Learned estimates of DFT results for possibly hypothetical materials (not simulated directly):

We ran ML-r²SCAN+rVV10 shifted to the HSE06 gap on Tl₂GdSe₂S₇ in C2/m and found that its photon energy at which the direct absorption coefficient reaches 1 μm⁻¹ is 2.1 eV.

We ran ML-DFT-r2SCAN on Zr₄AuGa in P4/mcc and found that its crystal density is 8.4 g/cm^3.

When Ag6Ga8Ni in P-31m is calculated with ML-DFT-r2SCAN, the ρ·λ is 12 ×10⁻¹⁶ Ω m².

We ran ML-DFT-r2SCAN on terbium orthovanadate in I4₁/amd (evaluated at temperature T = 300 K) and found that its median mean free path of heat-carrying phonons is 42 nm.

We ran ML-DFT-r2SCAN on Ca₂Pt₂Al in Fdd2 and found that its ρλ product along the best axis is 19 ×10⁻¹⁶ Ω m².

We ran ML-DFT-r2SCAN on UPdGa in P6̄2m (remark: probably metallic, and in good metals electrons carry most of the heat) and found that its κ_min is 0.58 W m⁻¹ K⁻¹.

When Cl on O's site in Ge(SeO3)2 in Pa-3 is calculated with ML-DFT-HSE06 (remark: further charges may be stable), the (0/+1) CTL below the CBM is 2.2 eV.

We ran ML-r²SCAN+U+rVV10 on K3Ag2MnCl9 in P-3m1 and found that its Fermi-level density of states is 0.19 per eV per atom.

We ran ML-DFT-r2SCAN on Ge₃Ir in Imm2 and found that its Im ε_inter at ħω = 3 eV is 19.

We ran ML-DFT-r2SCAN on Ba₂PdMg₃Ge₄ in P4̄m2 and found that its L* is 68.

We ran ML-r²SCAN+rVV10 with HSE06 band edges on Se vacancy in MoSeS in P-6m2 (in the growth that favours it most) (remark: further charges may be stable) and found that its defect formation energy at the valence band maximum (q = -1) is 2.6 eV.

We ran ML-DFT-r2SCAN on Sc₂Au₉Te in P4/mmm and found that its Im ε_inter at ħω = 1.25 eV is 33.